{"formula": "NaMnPO4", "sg": "Pnma, no. 62", "case": "T/K = 300", "xc": "ML-r2SCAN+U", "isotopically pure lattice thermal conductivity [W/(m K)]": 2.60}